Estimates for ideal, clean interfaces

{"formula": "WC(10-11) deposited on TiGe2(111)", "xc": "ML-predicted r²SCAN+rVV10", "W_sep [J m⁻²]": 3.3}
{"formula": "NbGa3(101) deposited on ZrTe(10-10)", "xc": "ML-predicted r²SCAN+rVV10", "W_sep [J m⁻²]": 1}
{"formula": "P63/mcm Zr5Si3(10-11) on Fm-3m Pd(111)", "xc": "ML-predicted r²SCAN+rVV10", "W_sep [J m⁻²]": 4.4}
{"formula": "NiAs(10-11) deposited on Ta2C(10-10)", "xc": "ML-predicted r²SCAN+rVV10", "W_sep [J m⁻²]": 4.4}